Rough figures, taken from calculations and perturbed at random

compound & space group & system & method & remark & result \\
\hline
ferroelectric orthorhombic HfO2 & - & N_O substitutional defect and a single Si atom replacing Hf on neighbouring sites & approximate HSE06 & - & binding energy at E_F = mid-gap 0.6 eV \\
Si3N4 & P63/m & mobile interstitial B with charge +1, β-phase & approximate HSE06 & - & activation energy for migration (along [0 0 1]) 1.25 eV \\
sinoite (Si2N2O) & - & Si vacancy and the F_O substitutional defect on neighbouring sites & approximate HSE06 & - & position of the -1/-2 level above the VBM 2.66 eV \\
wurtzite GaN & - & interstitial lithium beside manganese substituting for gallium & approximate HSE06 & - & binding energy associated with Mn_Ga(+1) + Li_i(+1) → Mn_Ga–Li_i(+2) -0.72 eV \\
rock-salt MgO & - & Cd on the Mg site paired with a Mg vacancy in the -2 charge state & approximate r2SCAN & - & diffusion barrier (in all three dimensions) 1.78 eV \\
fluorite CaF2 & - & single Ca vacancy and F at an interstitial site side by side & approximate HSE06 & - & transition level for 0/-1 relative to the VBM 0.86 eV \\
β-Ga2O3 & - & Mg at a Ga site & approximate HSE06 & - & position of the 0/-1 level above the VBM 0.34 eV \\
corundum (Al2O3) & - & Ga_Al-Ge_Al complex & approximate HSE06 & - & +1/-1 ionization level above the VBM 5.13 eV \\
Hf0.5Zr0.5O2 in hafnia's polar orthorhombic form, with Hf and Zr in alternate (001) planes & - & Ta_Hf-V_Zr pair & approximate HSE06 & the host may rearrange around Ta_Hf–v_Zr(0); Ta_Hf–v_Zr can rearrange into a lower defect; v_Zr(0) can rearrange into a lower defect; the host may rearrange around v_Zr(0); v_Zr can rearrange into a lower defect & binding energy with pair and constituents neutral 3.68 eV \\
low quartz (SiO2) & - & As_Si-Mg_Si complex & approximate HSE06 & - & 0/-1 level, VBM-referenced 2.16 eV \\
SrTiO3 & - & interstitial Cr carrying total charge +2, tetragonal, unpaired electrons: 4 & approximate r2SCAN & The search reached its limit of time before it had tried every likely hop, so a lower path is likelier than usual; The lowest form's or the saddle's largest moves, in the smaller cell and then in HSE06, add up to over 0.8 Å, so HSE06's value is less sure & migration enthalpy (in all three dimensions) 2.06 eV \\
monoclinic ZrO2 & - & Ge on Zr's site next to La on Zr's site & approximate HSE06 & - & ε(-1/-3) referenced to the valence band edge 3.88 eV \\
hexagonal La2O3 & P-3m1 & N on the O site beside a F_O substitution & approximate HSE06 & - & E(0/-2) − E_VBM 5.43 eV \\
zinc-blende InP & F-43m & nearest-neighbour configuration of the V_In defect and Zn substituting for In & approximate HSE06 & Zn_In–v_In(0) can rearrange into a lower defect; the host may rearrange around Zn_In–v_In(0); Zn_In–v_In can rearrange into a lower defect; v_In(0) can rearrange into a lower defect; the host may rearrange around v_In(0); v_In can rearrange into a lower defect & binding energy of the neutral pair 2.22 eV \\
2H-AlN & - & V_N vacancy paired with interstitial hydrogen & approximate HSE06 & - & ε(0/-1) referenced to the valence band edge 4.6 eV \\
CoSi2 & - & In_Co-V_Co pair, fluorite-type & approximate r2SCAN & - & migration barrier (in all three dimensions) 3.36 eV \\